These calculated values have been blurred a little, so none is exact.

Approximate DFT (r2SCAN) highest saddle-point energy for solute jumps for diffusion of titanium-site manganese via titanium vacancies in TiN: 1.53 eV.
Note that the approximate r2SCAN+rVV10 with HSE06 band edges band offset CBM(Mo₀.₇₅W₀.₂₅Se₂) − CBM(MoSeTe) for the 2D heterostructure Mo₀.₇₅W₀.₂₅Se₂/MoSeTe is about -0.08 eV.
Property: unrelaxed interfacial separation energy per unit area; system: the interface between crystalline zirconium and alumina (remark: a learned potential made the glass); approximate DFT (r2SCAN) value: about 4.36 J/m².
Approximate hybrid DFT (HSE06) predicts the complex binding energy (positive means attraction) for neutral defects for a complex of a barium substitutional on hafnium and a tantalum substitutional on hafnium in m-HfO₂ (remark: the host may rearrange around Ba_Hf(0)) to be about 3.07 eV.
System: In0.3125Al0.6875As0.6875P0.3125/GaAs on GaAs(001); functional: approximate HSE06+SOC; band offset VBM(In₀.₃₁₂₅Al₀.₆₈₇₅As₀.₆₈₇₅P₀.₃₁₂₅) − VBM(GaAs): about -0.6 eV.
What does approximate r2SCAN+rVV10 with HSE06 band edges give for the band offset VBM(YInO₃) − VBM(PtS₂) of P63cm YInO3(11-20) on P-3m1 PtS2(0001)? -0.6 eV.
Method: approximate hybrid DFT (HSE06); property: complex binding energy (positive means attraction) for neutral defects; structure: Be on Ga's site next to Cd on Ga's site in wurtzite GaN (P63mc); value: about 0.42 eV.
With approximate hybrid DFT (HSE06), the complex binding energy (positive means attraction) for neutral defects for a complex of a tin substitutional on gallium and a missing oxygen atom in monoclinic Ga₂O₃ is about 0.78 eV.
For a complex of an oxygen substitutional on phosphorus and an oxygen substitutional on phosphorus in GaP (remark: the host may rearrange around O_P–O_P(0)), we find the approximate hybrid DFT (HSE06) trap level E_t − E_v (2-/0) to be about 2.50 eV.
The approximate r2SCAN+rVV10 with HSE06 band edges result for the band offset CBM(PtSe₂) − CBM(Bi₂Te₂Se) of the 2D heterostructure platinum diselenide/Bi₂Te₂Se is about 1.1 eV.
Q: What is the approximate HSE06 (Ansatz, on a learned potential's structure, coarse mesh) GB segregation energy E_seg per defect for a Σ27(552) grain boundary in Mo with S in hole 1? A: -3.22 eV.
The segregation energy from bulk GaN that approximate hybrid DFT (HSE06) assigns to interfacial Si occupying Al or Ga lattice sites in the Al₀.₂₅Ga₀.₇₅N/GaN(0001) heterostructure (2.85×10¹⁴ per cm²) is 0.04 eV.
As for interfacial Sc occupying Ga or In lattice sites in the In₀.₅Ga₀.₅P/GaAs(001) heterostructure (1.56×10¹⁴ per cm²), the energy on the In site in the first atomic layer of In₀.₅Ga₀.₅P relative to the main interface site with approximate DFT (r2SCAN) comes out at about 0.22 eV.
Going by approximate DFT (r2SCAN), the upper limit on E_mig for 3D diffusion for migration of the carbon interstitial in α-quartz GeO₂ (P3₁21, trigonal, net charge 0) should be about 3.0 eV.
